Properties predicted by machine learning for known or invented materials.

Task: estimate the ML-DFT (r2SCAN) result for C2H3KN8O2 (P-1).
Answer: estimated electronic band gap 3.2 eV

Task: estimate the ML-r²SCAN+rVV10 result for RbBi (R-3, no. 148).
Answer: effective mass of electrons 0.4 m0

Q: What does ML-DFT (r2SCAN) give for Fr2SbF6 (P-3m1, no. 164)?
A: The effective mass of electrons is 2.3 m0.

Task: estimate the ML-r²SCAN+rVV10 result for Nb2GaW2C3 (P63/m, no. 176).
Answer: B0 268 GPa

Q: What does ML-r²SCAN with HSE06's shift give for amorphous Zr75Hf25 oxynitride with 12% N (remark: a learned potential made the glass; this method failed a lab check)?
A: The estimated optical band gap Eg from the Tauc plot is 3.9 eV.

Q: What does ML-HSE06 with spin–orbit coupling give for the InSb/In0.25Al0.75As0.3125Sb0.6875 interface, coherently strained to (001)-oriented AlAs0.3125Sb0.6875 (remark: this method failed a lab check)?
A: The conduction band discontinuity ΔEc (positive if higher in In0.25Al0.75As0.3125Sb0.6875) is 0.6 eV.

Q: What does ML-hybrid DFT (HSE06) give for Ir on Ga's site in AgGaSiS4 (I-4) (remark: further charges may be stable)?
A: The (-/0) acceptor level above the valence band is 1.8 eV.

Task: estimate the ML-HSE06 with spin–orbit coupling result for the AlP/MgS0.5Se0.5 interface, coherently strained to (001)-oriented ZnSe (remark: this method failed a lab check).
Answer: valence band discontinuity ΔEv (positive if higher in AlP) 1.3 eV